Calculated results with some random noise added

HfO2 in Pca21, N on O's site next to Ta on Hf's site
functional: approximate HSE06
pair binding energy ((N_O-Ta_Hf)⁰ formed from N_O⁻ + Ta_Hf⁺, energy released on pairing): 0.78 eV

zinc-blende gallium(III) arsenide in No. 216, Be at the Ga position complexed with a H interstitial defect
functional: approximate HSE06
pair binding energy (neutral defects, energy released on pairing): 1.61 eV

alpha-aluminium oxide, Zr at the Al position complexed with Zr at the Al position
functional: approximate HSE06
pair binding energy ((Zr_Al-Zr_Al)²⁻ formed from Zr_Al⁻ + Zr_Al⁻, energy released on pairing): 1.78 eV

diamond cubic elemental silicon in No. 227, substitutional Bi complexed with substitutional Bi
functional: approximate HSE06
pair binding energy ((Bi_Si-Bi_Si)⁰ formed from Bi_Si⁰ + Bi_Si⁰, energy released on pairing): 0.21 eV

4H-carborundum in No. 186, C on the Si site complexed with Si on the C site
functional: approximate HSE06
pair binding energy (neutral defects, energy released on pairing): 2.42 eV